# Surrogate-model predictions for possibly hypothetical materials (not simulated directly)

Within ML-r2SCAN+rVV10, B2 TiRe(100) grown on cubic GaN(100) (remark: this method failed a lab check) is found to have a work of separation of 5.95 J/m². Within ML-r2SCAN+rVV10, a CuAu(101)/Mo₂C(111) stack (remark: this method failed a lab check) is found to have a work of separation of 2.90 J/m². K1 Ni1 Te4 (space group P1̄) was studied in ML-DFT-r2SCAN, where its predicted band gap equals 0.20 eV. Within ML-DFT-r2SCAN, the Pt3 Sc1 (110) surface (space group Pm3̄m) is found to have a surface energy of 2.20 J/m2.